* tetragonal TiAl(110) on a monoclinic Ga2O3(100) substrate: ML-r2SCAN+rVV10 with HSE06 band edges (remark: this method failed a lab check) n-SBH 0.03 eV
* InxGa1−xAs (x = 0.1875)/InxGa1−xAs (x = 0.25), coherently strained to (001)-oriented GaAs: ML-HSE06+SOC (remark: this method failed a lab check) ΔEv (first layer relative to the second layer) -0.03 eV
* As16O41 in C2: ML-r²SCAN hole eff. mass 11.2 m₀
* Ti3O5 in P2/c, #13, neutral vacancy on the O sublattice (V(O)), O-rich conditions: ML-r2SCAN+U E_form 6.06 eV